Surrogate-model predictions

surrogate r2SCAN+rVV10 gives the BaNiO3 (11-20) [P63/mmc]/K2SnCl6 (110) [Fm-3m] interface a work of separation per unit area of 0.7 J/m². surrogate r2SCAN+rVV10 predicts that the NaNO3 (10-14) [R-3c]/Ba2TiO4 (10-1) [P21/c] interface has a work of separation per unit area of 0.7 J/m².